Task: estimate the ML-r2SCAN result for Ca<sub>3</sub>F<sub>36</sub>K<sub>4</sub>Ni<sub>9</sub>Zn<sub>4</sub> [C2/c, monoclinic].
Answer: band strength A of the most intense IR absorption 1209 km/mol

Task: estimate the ML-r2SCAN result for B<sub>3</sub>Na<sub>3</sub>Sc<sub>2</sub>Te<sub>9</sub> [Amm2, orthorhombic].
Answer: band strength A of the most intense IR absorption 1313 km/mol

Q: What does ML-r2SCAN give for KBe2(BO3)F2 [R32]?
A: The band strength A of the most intense IR absorption is 2351 km/mol.

Q: What does ML-r2SCAN+U and HSE06 give for Cr<sub>3</sub>Mg<sub>9</sub>Ni<sub>3</sub>O<sub>29</sub>P<sub>5</sub> [I4mm, tetragonal]?
A: The band strength A of the most intense IR absorption is 4554 km/mol.

Task: estimate the ML-r2SCAN and HSE06 result for AuInO<sub>4</sub>Zn<sub>2</sub> [R-3m, rhombohedral].
Answer: band strength A of the most intense IR absorption 1941 km/mol

Q: What does ML-r2SCAN+rVV10 and r2SCAN give for CuK<sub>5</sub>Sb<sub>2</sub> [R-3m, rhombohedral]?
A: The band strength A of the most intense IR absorption is 227 km/mol.

Q: What does ML-r2SCAN give for GeMgO<sub>4</sub>Sr [Fddd, orthorhombic]?
A: The band strength A of the most intense IR absorption is 557 km/mol.

Task: estimate the ML-PBEsol+U result for Bi<sub>4</sub>Ni<sub>3</sub>O<sub>8</sub> [I4/mmm, tetragonal].
Answer: band strength A of the most intense IR absorption 3842 km/mol

Q: What does ML-r2SCAN give for AuScAs2O7 [C2]?
A: The band strength A of the most intense IR absorption is 1726 km/mol.

Q: What does ML-r2SCAN give for Sc2(SeO4)3 [R-3]?
A: The band strength A of the most intense IR absorption is 4143 km/mol.

Task: estimate the ML-r2SCAN result for CsK<sub>2</sub>S<sub>24</sub>Tl<sub>15</sub> [C2/m, monoclinic].
Answer: band strength A of the most intense IR absorption 1955 km/mol

Task: estimate the ML-r2SCAN+U and HSE06 result for Ba2GeO(PO4)2 [C2/c].
Answer: band strength A of the most intense IR absorption 1403 km/mol